Estimates for ideal, clean interfaces

Formula & Theory & Remark & W_sep [J/m2] \\
\hline
P-62m Pd2Si(0001)/F-43m GaN(111)A interface & ML-estimated r2SCAN+rVV10 & this method failed a lab check: work of separation & 3.38 \\